Estimated by a model fitted to DFT

formula; theory; work of separation [J/m²]
cubic SrMg (100) on hexagonal NbSe2 (0001); ML-estimated r2SCAN+rVV10; 2.07